Crystal & Space group & System & Method & Solution energy E_sol (elemental solute reference) [eV] \\
\hline
Ag & Fm-3m & dilute Al solute & ML-r²SCAN & -0.16 \\